{"compound": "Si₂N", "space_group": "P4₂/mnm", "system": "(110) facet", "method": "ML-RPBE", "OOH adsorption energy (RPBE) [eV]": 2.8}
{"compound": "Sr₂SeO₅", "space_group": "I4mm", "system": "(105) facet", "method": "an ML model of the study of adsorption in HSE06 (starting from r²SCAN's structures)", "HSE06 adsorption energy of OH [eV]": 1.5}
{"compound": "Sr₄S₃", "space_group": "P4/mmm", "system": "(111) facet", "method": "ML-RPBE", "ΔE_H (RPBE) [eV]": -0.7}
{"compound": "Sn₂Cu₆Ba", "space_group": "P4/mmm", "system": "(111) facet", "method": "ML-RPBE", "ΔE_C (RPBE) [eV]": 3.4}
{"compound": "CrMo₃W₆", "space_group": "P2₁/m", "system": "(101) facet", "method": "an ML model of the study of adsorption in HSE06 (starting from r²SCAN's structures)", "oxygen adsorption energy calculated with the HSE06 hybrid functional [eV]": -1.9}
{"compound": "VNb₄S₈", "space_group": "P6₃/mmc", "system": "(11-20) facet", "method": "an ML model of the study of adsorption in HSE06+D4 (starting from r²SCAN's structures)", "E_ads(H) from HSE06+D4 [eV]": -0.6}
{"compound": "Ga₂Y₉SrS₈", "space_group": "P2/m", "system": "(20-1) facet", "method": "ML-RPBE", "ΔE_H (RPBE) [eV]": -0.1}
{"compound": "Hg₃Y₂Na₂", "space_group": "I-4m2", "system": "(100) facet", "method": "an ML model of the study of adsorption in HSE06+D4 (starting from r²SCAN's structures)", "E_ads(O) from HSE06+D4 [eV]": -2.5}
{"compound": "Y2Sc2FeSn2Rh", "space_group": "P-6", "system": "(11-21) surface", "method": "an ML model of the study of adsorption in HSE06+D4 (starting from r²SCAN's structures)", "E_ads(H) from HSE06+D4 [eV]": -1.2}
{"compound": "BaPd2Sn4", "space_group": "Pnma", "system": "(100) surface", "method": "ML-RPBE", "CO adsorption energy (RPBE) [eV]": -0.4}
{"compound": "Ta₃NdO₉", "space_group": "P2₁/m", "system": "(10-2) facet", "method": "ML-RPBE", "ΔE_O (RPBE) [eV]": 3.0}
{"compound": "Nb₅Ta₂", "space_group": "C2/m", "system": "(001) facet", "method": "ML-RPBE", "ΔE_C (RPBE) [eV]": 0.7}
{"compound": "SnCa₄O₅", "space_group": "P4/n", "system": "(001) facet", "method": "an ML model of the study of adsorption in HSE06+D4 (starting from r²SCAN's structures)", "E_ads(H) from HSE06+D4 [eV]": 0.5}
{"compound": "ordered GeGa₀.₅Al₀.₅", "space_group": "I4/mmm", "system": "(112) facet", "method": "an ML model of the study of adsorption in HSE06 (starting from r²SCAN's structures)", "carbon adsorption energy calculated with the HSE06 hybrid functional [eV]": 3.5}
{"compound": "FeHfB₄", "space_group": "Cmmm", "system": "(100) facet", "method": "an ML model of the study of adsorption in HSE06+D4 (starting from r²SCAN's structures)", "E_ads(O) from HSE06+D4 [eV]": -1.9}
{"compound": "Cu₃PdLa₄", "space_group": "Pmm2", "system": "(001) facet", "method": "ML-RPBE", "CO adsorption energy (RPBE) [eV]": -1.3}